The (100) surface of Ba4Re6O19 [I23] was studied in ML-RPBE, where its E_ads(H) from RPBE equals -0.70 eV.
β-AlGaO3/β-Al0.5In0.25Ga1.25O3 on β-Al1.5Ga0.5O3(010) was studied in an ML model of a dielectric-dependent hybrid + SOC (remark: this method failed a lab check), where its conduction band offset of β-Al0.5In0.25Ga1.25O3 with respect to β-AlGaO3 equals -1.01 eV.
Within ML-r2SCAN+rVV10, the (130) surface of LaMg5Ca2 [Immm] is found to have a work function φ of 3.22 eV.
Within an ML model of a dielectric-dependent hybrid + SOC, a Na0.5K0.5TaO3/Ca0.5Ba0.5TiO3 heterostructure, (001) orientation, at the in-plane lattice constant of KTaO3 (remark: this method failed a lab check) is found to have a valence band offset of K0.5Na0.5TaO3 with respect to Ba0.5Ca0.5TiO3 of -0.32 eV.